These calculated values have been blurred a little, so none is exact

| Compound | System | Method | Binding energy of the complex for (B_C-V_C)[+] from B_C[-] + V_C[2+] (> 0 is attractive) [eV] |
|---|---|---|---|
| 4H-carborundum | vacancy–B defect pair (V_C–B_C) | approximate HSE06 | 0.89 |